Estimated by a model fitted to DFT

compound	space group	system	functional	remark	result
monoclinic ZrO₂	-	As–N complex (As(O)–N(O))	ML-HSE06	shallow levels aren't counted	charge-state transition level (8+/6+) referenced to the VBM 0.56 eV
Si	-	Ag–Pd complex (Ag(Si)–Pd(Si))	estimated HSE06	shallow levels aren't counted	charge-state transition level (+/0) referenced to the VBM 0.32 eV
beta-Ga₂O₃	-	Ge–Mn complex (Ge(Ga)–Mnᵢ)	estimated HSE06	shallow levels aren't counted	charge-state transition level (2+/+) referenced to the VBM 3.2 eV
ordered Hf₀.₅Zr₀.₅O₂	Pc, No. 7	Lu–Na complex (Lu(Zr)–Naᵢ), chemically ordered alloy	surrogate HSE06	shallow levels aren't counted	charge-state transition level (+/0) referenced to the VBM 0.47 eV
m-HfO₂	-	P–N complex (P(O)–Nᵢ)	surrogate HSE06	shallow levels aren't counted	charge-state transition level (2+/+) referenced to the VBM 2.82 eV
4H-SiC	P6₃mc, No. 186	K–N complex (Kᵢ–Nᵢ)	ML-estimated HSE06	shallow levels aren't counted	charge-state transition level (2+/+) referenced to the VBM 0.47 eV
AlN	-	Ga–Mn complex (Ga(Al)–Mnᵢ)	ML-predicted HSE06	shallow levels aren't counted	charge-state transition level (3+/2+) referenced to the VBM 0.71 eV
α-quartz GeO₂	P3₁21, No. 152	S–Sr complex (S(O)–Sr(Ge))	ML-estimated HSE06	shallow levels aren't counted	charge-state transition level (2+/+) referenced to the VBM 2.28 eV
2H-WSe2	P63/mmc	K on W's site next to P on Se's site	estimated HSE06	shallow levels aren't counted	charge-state transition level (+/0) referenced to the VBM 0.13 eV
zinc-blende GaP	F-43m	As on Ga's site next to C on P's site	ML-predicted HSE06	shallow levels aren't counted	acceptor ionization energy (0/-) 1.63 eV
zinc-blende SiGe	F-43m	B on Ge's site next to Cr on Si's site, an ordered alloy	ML-HSE06	shallow levels aren't counted	acceptor ionization energy (0/-) 0.34 eV
ZnO	-	C–Fe complex (C(O)–Feᵢ)	ML-HSE06	shallow levels aren't counted	charge-state transition level (+/0) referenced to the VBM 2.01 eV
alpha-quartz SiO₂	-	B–vacancy complex (B(Si)–V(Si))	ML-estimated HSE06	shallow levels aren't counted	charge-state transition level (+/0) referenced to the VBM 0.7 eV
alpha-Al₂O₃	-	Zn–C complex (Zn(Al)–Cᵢ)	ML-estimated HSE06	shallow levels aren't counted	acceptor ionization energy (0/-) 4.44 eV
tetragonal SrTiO3	I4/mcm	As on Ti's site next to Sn on Sr's site	ML-HSE06	shallow levels aren't counted	charge-state transition level (+/-) referenced to the VBM 2.94 eV
GaN	-	Fe–Na complex (Fe(Ga)–Na(Ga))	ML-predicted HSE06	shallow levels aren't counted	acceptor ionization energy (0/-) 0.63 eV
A-La₂O₃	-	Mn–Mn complex (Mn(La)–Mnᵢ)	ML-HSE06	shallow levels aren't counted	charge-state transition level (3-/4-) referenced to the VBM 5.27 eV
c-In₂O₃	-	Cu–Sb complex (Cu(In)–Sb(In))	estimated HSE06	shallow levels aren't counted	charge-state transition level (+/0) referenced to the VBM 1.16 eV
diamond (C)	-	B–H complex (B(C)–Hᵢ)	ML-predicted HSE06	shallow levels aren't counted	acceptor ionization energy (0/-) 3.82 eV
molybdenite (MoS₂)	P6₃/mmc, No. 194	As–W complex (As(S)–W(Mo))	surrogate HSE06	shallow levels aren't counted	acceptor ionization energy (0/-) 0.41 eV
zircon-type HfSiO₄	-	B–Na complex (B(Si)–Na(Si))	surrogate HSE06	shallow levels aren't counted	charge-state transition level (-/2-) referenced to the VBM 2.05 eV
cubic Sc₂O₃	Ia3̄, No. 206	I–W complex (I(O)–W(Sc))	surrogate HSE06	shallow levels aren't counted	charge-state transition level (6+/4+) referenced to the VBM 0.02 eV
InP	-	Ga–P complex (Ga(P)–P(In))	ML-HSE06	shallow levels aren't counted	charge-state transition level (2+/+) referenced to the VBM 0.3 eV
Si₂N₂O	Cmc2₁, No. 36	Cl–H complex (Clᵢ–Hᵢ)	ML-predicted HSE06	shallow levels aren't counted	charge-state transition level (+/0) referenced to the VBM 1.31 eV